Values estimated by a neural network for real and hypothetical materials.

With ML-r²SCAN+rVV10 with HSE06 band edges, we obtain for the Ti3C2Cl2/1L-SnO contact (remark: this method failed a lab check) an n-SBH of 2.50 eV.

With ML-r²SCAN+rVV10, we obtain for the Co2Si-structured Ni2Si(100)–Na(110) interface (remark: this method failed a lab check) a W_sep of 1.50 J/m2.